a-ZrO2 with a Rh3Ga metal gate, interfacial oxygen 2 nm⁻² by ML-r²SCAN (remark: a learned potential made the glass; this method failed a lab check) => effective metal work function 4.87 eV